Estimates, from a fitted model

Each compound, then its ML-estimated average atomic volume [Å^3]
CoH₇C₂PCl₂O₂ | 11.92
intermetallic CrNi₃ | 11.18
K₂Fe₃N₂₄ (potassium iron nitride) (P2₁/c) | 15.36
CsI2Li | 39.4
Co₇Sb₁₀Cl₈O₁₈ | 17.71
OsNO₂F₃ | 14.77
Dy₁₂MgAl₃Sb₃Se₂₈ | 24.3
BaMg4Co2N4 | 14.42